In place of calculations or measurements, all entries below give a machine-learned model's estimate of what the named method would yield. Some random noise has been added.

Turning to an interstitial molybdenum atom at the interface of Ge(100) with an overlayer of RhGe (remark: an idealized interface), the surrogate r2SCAN best-site segregation energy amounts to -2.64 eV.
For Te on As's site next to interstitial Co in CuAu-I ordered InGaAs2 (P-4m2, an ordered alloy), the binding energy (positive if they attract) (between neutral defects) at the surrogate HSE06 level of theory is about 0.4 eV.
With surrogate HSE06, the binding energy of the complex (positive means attraction) for neutral defects for a defect pair of a Zn interstitial defect and N at the O position (Znᵢ–N(O)) in A-lanthana is about 4.11 eV.
The table lists the surrogate HSE06 E_bind for neutral pair from neutral constituents (energy cost of separating the pair) for the B interstitial adjacent to Te at the O position in rutile titanium dioxide as about -1.60 eV.
Turning to lithium at an interstitial site at an interface site in the TaGe$_2$/Si(100) stack (remark: an idealized interface), the surrogate r2SCAN segregation energy per atom (most stable interface position minus a position inside the semiconductor) amounts to about -0.7 eV.
The predicted interstitial detachment energy (cost of moving the added interstitial far from the cluster, all species neutral) for an extra tantalum atom between lattice sites attached to a monovacancy with two C substituted in its first shell in diamond cubic Si (Fd-3m), using surrogate HSE06, is 4.9 eV.
